Q: What does ML-r²SCAN give for IrPt3Ge4 in #11?
A: The phonon-limited resistivity at 300 K is 33.0 μΩ cm.

Task: estimate the ML-r2SCAN+rVV10 with HSE06 band edges result for a K_Pb center in PbSe in #225 (in the growth that favours it most) (remark: further charges may be stable).
Answer: formation energy with Fermi level in mid gap -0.15 eV

Task: estimate the ML-r2SCAN+rVV10 result for a-TiO2–Bi2O3–HfO2 (54.3 mol% TiO2, 23.5 mol% Bi2O3, 22.2 mol% HfO2) (remark: a learned potential made the glass).
Answer: formation energy -2.73 eV/atom

Q: What does ML-r²SCAN give for an Ir3Ta gate on a-HfO2, interfacial oxygen 2 nm⁻² (remark: a learned potential made the glass)?
A: The unrelaxed work of separation is 3.07 J/m².